Estimates, from a fitted model

For each compound: ML-estimated refractive index; ML-estimated band gap [electronvolts]; ML-estimated volume modulus [GPa]
Pnma CuSeO4: 1.87, 2.7, 54
K6Pt3GaI21: 2.55, 1.3, 14.6
Gd₂TeBr₉N₃H₈: 1.98, 2.8, 16.5
monoclinic NiNa₃AsCO₇ (P2₁/m): 1.62, 4.0, 58
CsZnNO₃Cl₂: 1.54, 4.9, 15.3
Na2Sc3CrNiF16: 1.45, 4.4, 64
Lu0.784Sc0.0588Ga0.1372Bi0.02VO4: 2.06, 3.3, 141
CoBr3: 2.37, 1.8, 14.9
Ga₅Rh₃O₁₂: 2.28, 2.5, 214
Mg₂Rb₆C₄SO₁₆: 1.56, 6.9, 43.9
SrSiF₆: 1.41, 11.0, 52
Na2H4SO6: 1.46, 7.0, 30.2
BeAl2Te4: 2.73, 2.5, 40.4
Rb₂ZrH₆O₆: 1.60, 5.5, 31.6
BaYb₆Ge₇O₂₄: 1.81, 4.0, 124
FeH4(FO)2: 1.51, 3.9, 36.7